Estimates for ideal, clean interfaces

compound  functional  work of separation per unit area [J m-2]
tetragonal BaTiO₃ (100) with a rhombohedral NaTmS₂ (10-14) overlayer  ML-estimated r2SCAN+rVV10  1.7
orthorhombic Pt₂Ge₃ (100) with a rhombohedral PdCoO₂ (01-12) overlayer  ML-estimated r2SCAN+rVV10  2.1